Estimated by a model fitted to DFT

- monoclinic HfO2 (P21/c), Y on Hf's site next to interstitial vanadium (V, which isn't a vacancy): surrogate hybrid DFT (HSE06) binding energy Eb (Y_Hf′ + vanadium_i••• ⇌ (Y_Hf–vanadium_i)••, positive = bound) 0.92 eV
- quartz (SiO2) (P3221), Li at a site normally held by Si with the Na interstitial as its nearest neighbour: surrogate HSE06 (remark: shallow levels aren't counted) E(-1/-2) − E_VBM 3.76 eV
- sapphire (Al2O3), 1NN complex of one C atom in an interstitial position with Fe substituting for Al: ML-estimated HSE06 (remark: shallow levels aren't counted) +3/+1 thermodynamic level (from VBM) 2.25 eV
- wurtzite GaN, Ga interstitial next to a H atom at an interstitial site: ML-HSE06 binding energy, neutral complex from neutral partners 2.5 eV
- SiC (P63mc), +2 state of Ni interstitial, 4H: ML-r2SCAN migration energy 2.39 eV
- C (Fd-3m), complex of the O-on-C substitution and a single Mn interstitial at nearest-neighbour separation: estimated HSE06 defect-pair binding energy for O_C(-1) + Mn_i(0) → O_C–Mn_i(-1) 5.73 eV
- c-Si, vanadium interstitial adjacent to a substitutional N dopant: estimated HSE06 hybrid DFT binding energy (positive if they attract) (N_Si(0) + vanadium_i(+1) → N_Si–vanadium_i(+1)) 1.89 eV